Machine-learning estimates, not calculations

LaCuO3(10-14)/MoSi2(001) stack by ML-estimated r²SCAN+rVV10 -> interface separation energy 3.4 J/m^2
interface between CuZn(110) and zinc blende-structured BN(110) by ML-estimated r²SCAN+rVV10 (remark: this method failed its lab check) -> work of interfacial separation per unit area 1.1 J/m^2
Cu(111)/Mo2C(111) stack by ML-estimated r²SCAN+rVV10 -> interface separation energy 3.4 J/m^2
PdS(001)/PtO2(010) stack by ML-estimated r²SCAN+rVV10 -> interface separation energy 1.2 J/m^2
VTc(100)/Ba3P4(010) stack by ML-estimated r²SCAN+rVV10 (remark: this method failed a lab check: work of separation) -> interface separation energy 2.3 J/m^2
R-3c Ni3C(01-12) on R-3m PtTe(0001) by ML-estimated r²SCAN+rVV10 -> interface separation energy 2.2 J/m^2
Fm-3m CaS(100) on R-3m MgB9N(0001) by ML-estimated r²SCAN+rVV10 -> interface separation energy 0.6 J/m^2
Er(10-11)/Rb2CaH4(001) stack by ML-estimated r²SCAN+rVV10 (remark: this method failed a lab check: work of separation) -> interface separation energy 0.6 J/m^2